# Surrogate-model predictions for known or invented materials

According to ML-r²SCAN+rVV10, non-crystalline Ta0.63La0.29Zr0.08O2.17 (remark: a learned potential made the glass) has a dens. of 7.30 g/cm^3.